Predictions of a model fitted to DFT for known or invented materials (not simulated directly).

AgMg(110) on Ga2O3(010) (β-gallia structure) by ML-r2SCAN+rVV10 with HSE06 band edges => electron injection barrier 0.70 eV
Ga(010) on Si3N4(10−10) (β-silicon nitride structure) by ML-r2SCAN+rVV10 with HSE06 band edges => electron injection barrier 3.30 eV
Ni(001) on YPO4(100) (zircon structure) by ML-r2SCAN+rVV10 with HSE06 band edges => electron injection barrier 3.66 eV
Rh(111)/Zr-ended CaZrO3(010) (orthorhombic perovskite structure) by ML-r2SCAN+rVV10 with HSE06 band edges => electron injection barrier 2.71 eV
Co(0001)/HfO2(101) (tetragonal zirconia structure) by ML-r2SCAN+rVV10 with HSE06 band edges => electron injection barrier 2.47 eV
CoAl(110)/Ti-ended PbTiO3(100) (tetragonal perovskite structure) by ML-r2SCAN+rVV10 with HSE06 band edges => electron injection barrier 0.62 eV
CuPd(110)/La2SiO5(100) (X1 oxyorthosilicate structure) by ML-r2SCAN+rVV10 with HSE06 band edges => electron injection barrier 3.20 eV
CuPd(110)/LiAlO2(100) (γ-LiAlO2 structure) by ML-r2SCAN+rVV10 with HSE06 band edges => electron injection barrier 2.71 eV
Mg(0001)/Al2O3(100) (β-gallia structure) by ML-r2SCAN+rVV10 with HSE06 band edges => electron injection barrier 2.04 eV
Au(111)/GaN(10−10) (wurtzite structure) by ML-r2SCAN+rVV10 with HSE06 band edges => electron injection barrier 1.59 eV
Au(001) on Bi2O3(−101) (bismite structure) by ML-r2SCAN+rVV10 with HSE06 band edges => electron injection barrier 1.91 eV
Pd(111)/HfSiO4(100) (zircon structure) by ML-r2SCAN+rVV10 with HSE06 band edges => electron injection barrier 3.30 eV
Co(0001)/BaWO4(101) (scheelite structure) by ML-r2SCAN+rVV10 with HSE06 band edges => electron injection barrier 2.47 eV
Pt(111)/CaTiO3(001) (orthorhombic perovskite structure) by ML-r2SCAN+rVV10 with HSE06 band edges => electron injection barrier 0.84 eV
V(110) on Sc2Si2O7(110) (thortveitite structure) by ML-r2SCAN+rVV10 with HSE06 band edges => electron injection barrier 1.52 eV
Cu3Au(111)/Li3PO4(110) (lithiophosphate structure) by ML-r2SCAN+rVV10 with HSE06 band edges => electron injection barrier 4.86 eV
Al(001)/ZnO(10−10) (wurtzite structure) by ML-r2SCAN+rVV10 with HSE06 band edges => electron injection barrier -0.40 eV
Ru(0001)/KMgF3(110) (cubic perovskite structure) by ML-r2SCAN+rVV10 with HSE06 band edges => electron injection barrier 3.57 eV
Re(0001) on Sr2TiO4(001) (K2NiF4 structure) by ML-r2SCAN+rVV10 with HSE06 band edges => electron injection barrier 0.31 eV
Li(110)/MgF2(100) (rutile structure) by ML-r2SCAN+rVV10 with HSE06 band edges => electron injection barrier 1.44 eV
Re(0001)/SrMoO4(001) (scheelite structure) by ML-r2SCAN+rVV10 with HSE06 band edges => electron injection barrier 0.97 eV
RuAl(110)/Bi2O3(010) (bismite structure) by ML-r2SCAN+rVV10 with HSE06 band edges => electron injection barrier 1.15 eV
Al(001)/B2O3(01−11) (trigonal boria structure) by ML-r2SCAN+rVV10 with HSE06 band edges => electron injection barrier 2.96 eV
Sb(0001)/SrF2(111) (fluorite structure) by ML-r2SCAN+rVV10 with HSE06 band edges => electron injection barrier 4.14 eV